Machine-learning estimates for possibly hypothetical materials:

With ML-DFT (r2SCAN), we obtain for Mg3Al3Co2Ni [Amm2] a lowest plasmon energy ħω_pl of 16 eV.
Calculations on LiCaIn2CoSbP2 [C2/m] with ML-DFT (r2SCAN) yield a lowest plasmon energy ħω_pl of 15 eV.
Calculations on ScPtCu2 [I4/mmm] with ML-DFT (r2SCAN) yield a lowest plasmon energy ħω_pl of 12 eV.
With ML-DFT (r2SCAN), we obtain for La2Rh2Ag [C2/c] a lowest plasmon energy ħω_pl of 11 eV.